Wherever a method is named below, the value is a machine-learned estimate of what it would give, not a calculation or measurement. Some random noise has been added.

The ML-predicted r2SCAN+rVV10 relaxed adhesion energy (work per area to split the interface, minimized over which surface keeps the impurity) for Ni(111) on rutile-type SnO2(100) with 9.9 B atoms per square nanometre trapped beneath the film (remark: this method failed a lab check: a work of adhesion's change between two substrates) is 2.88 J/m².
If ML-predicted r2SCAN is used for substitutional C on the Ge site at the buried interface of PdSi-covered Ge(001) (remark: an idealized interface), the resulting interface segregation energy (referenced to the dopant inside the semiconductor, negative if the best interface site attracts it) is about -0.45 eV.
In the ML-predicted r2SCAN description of substitutional Ga at the interface between Ga and Ge(001) (remark: an idealized interface), the best-site segregation energy is about -0.4 eV.
Entry for a pair of adjacent defects in SiGe (F-43m) comprising a single Ca atom replacing Si and Au at a site normally held by Ge: ML-predicted HSE06 pair stabilization energy (energy saved by combining two neutral defects into a neutral complex) = 1.5 eV.
Turning to an overlayer of Pd(001) on delafossite-type PdCoO2(01-12) with a sheet density of 4.4e14 O atoms per cm² at the buried interface (remark: this method has passed no lab check, and failed one on pairs that react), the ML-predicted r2SCAN+rVV10 work of separation amounts to about 1.8 J/m².
Within ML-predicted r2SCAN+rVV10, the impurity-modified work of separation for the Pd(001)/C-ended WC(0001) (tungsten carbide structure) stack with C at 11.4 atoms per nm² between the layers (remark: this method has passed no lab check, and failed one on pairs that react) comes to 3.1 J/m².
Density functional theory with ML-predicted HSE06 puts the binding energy (drop in energy from two distant neutral defects to one neutral pair) for a single Ni atom replacing Ge paired with B at a site normally held by Si at nearest-neighbour distance in SiGe, ordered as zinc blende (the real alloy is random) at -0.32 eV.
With the ML-predicted HSE06 functional, the total binding energy (energy released on assembling the neutral cluster from isolated neutral defects) for a single Al2NV defect in Si works out to 4.9 eV.
